formula & space group & functional & hole effective mass m_h* [m0] \\
\hline
MgNi3(SeO3)4 & P-1 & ML-DFT (r2SCAN) & 9 \\